Surrogate-model predictions

At the ML-r2SCAN+rVV10 level, the tetragonal CoGa3(100)/cubic Xe(100) interface (remark: this method failed a lab check: work of separation) shows a work of separation of 0.22 J/m2.

At the ML-r2SCAN+rVV10 level, P6/mmm MgB2(0001) on P212121 GeF2(101) (remark: this method failed a lab check: work of separation) shows a work of separation of 0.54 J/m2.

At the ML-r2SCAN+rVV10 level, the hexagonal MgB2(0001)/monoclinic Pt3Si(10-1) interface shows a work of separation of 3.19 J/m2.

At the ML-r2SCAN+rVV10 level, the hexagonal YB2(10-10)/hexagonal NiSb(10-11) interface shows a work of separation of 3.58 J/m2.

At the ML-r2SCAN+rVV10 level, the cubic CoSi(100)/cubic RuAl(110) interface shows a work of separation of 4.15 J/m2.

At the ML-r2SCAN+rVV10 level, the hexagonal Ru(10-11)/orthorhombic Ir2Si(100) interface shows a work of separation of 4.86 J/m2.

According to ML-r2SCAN+rVV10, the C15 ZrW2(110)/tetragonal MoSi2(101) interface has a work of separation of 4.83 J/m2.

According to ML-r2SCAN+rVV10, the cubic TiRu(100)/cubic SnTe(100) interface (remark: this method failed a lab check: work of separation) has a work of separation of 2.95 J/m2.

According to ML-r2SCAN+rVV10, the cubic RuS2(100)/tetragonal KN3(112) interface has a work of separation of 0.63 J/m2.

According to ML-r2SCAN+rVV10, the orthorhombic NiGe(011)/tetragonal KInTe2(110) interface (remark: this method failed a lab check: work of separation) has a work of separation of 0.81 J/m2.

At the ML-r2SCAN+rVV10 level, the C15 ScNi2(111)/bcc V(110) interface shows a work of separation of 5.07 J/m2.

According to ML-r2SCAN+rVV10, I-43m Pd16S7(110) on I-4 BPO4(100) (remark: this method failed a lab check: work of separation) has a work of separation of 0.56 J/m2.

According to ML-r2SCAN+rVV10, Ce(111) on SrVO3(110) (cubic perovskite structure) (remark: this method has passed no lab check, and failed one on pairs that react) has a work of separation of 2.66 J/m2.

According to ML-r2SCAN+rVV10, the tetragonal Zr2Ni(211)/α-Pt2Si(101) interface has a work of separation of 4 J/m2.

At the ML-r2SCAN+rVV10 level, the cubic Co2MnGa(100)/tetragonal VNi3(101) interface shows a work of separation of 5.39 J/m2.

According to ML-r2SCAN+rVV10, the bcc Li(110)/pyrochlore Ca2Ta2O7(110) interface (remark: this method failed a lab check: work of separation) has a work of separation of 0.92 J/m2.

At the ML-r2SCAN+rVV10 level, Fm-3m PbTe(100) on P42/mnm TiO2(100) shows a work of separation of 0.49 J/m2.

According to ML-r2SCAN+rVV10, Fd-3m YRh2(111) on I4/mcm Hf2Ge(112) has a work of separation of 4.65 J/m2.

At the ML-r2SCAN+rVV10 level, the hexagonal Ru(10-11)/cubic ScAl3(100) interface shows a work of separation of 4.47 J/m2.

According to ML-r2SCAN+rVV10, the tetragonal TiAl(101)/WC-type MoP(10-11) interface has a work of separation of 3.92 J/m2.

At the ML-r2SCAN+rVV10 level, the cubic VH2(110)/L12 ThRh3(110) interface shows a work of separation of 4.34 J/m2.

According to ML-r2SCAN+rVV10, the cubic LaPb3(100)/tetragonal BaMoO4(001) interface (remark: this method failed a lab check: work of separation) has a work of separation of 0.74 J/m2.

At the ML-r2SCAN+rVV10 level, Pnma SrH2(100) on Cmc21 ZrGeTe4(010) shows a work of separation of 0.31 J/m2.

According to ML-r2SCAN+rVV10, the C40 NbGe2(10-11)/rhombohedral MnTiO3(01-12) interface (remark: this method failed a lab check: work of separation) has a work of separation of 1.41 J/m2.